Estimates, from a fitted model

Columns: ML-estimated bulk modulus K [GPa]; ML-estimated highest Γ-point phonon frequency [cm⁻¹]; ML-estimated volume per atom [Å³]
ErAlO3 (erbium orthoaluminate): 211 729 10.1
Hf0.5Y0.5O1.925: 174 795 12.8
C4Gd: 125 1793 11.8
Ge3SbF15: 17.1 766 14.8
Rh0.94Pd0.06 (Fm-3m): 261 246 13.9
Y0.92Er0.08: 41.4 155 33
P3Rb: 12.9 610 29
Mn3Ge4Pb3Se2S11: 41.4 400 23